Si2O3 (P6122) was studied in ML-r2SCAN+rVV10, where its predicted band gap equals 4.4 eV.